Predictions of a model fitted to DFT for known or invented materials (not calculations).

With ML-r²SCAN, we obtain for orthorhombic CsYHgSe3 (Cmcm, #63) an estimated band-gap energy of 1.89 eV.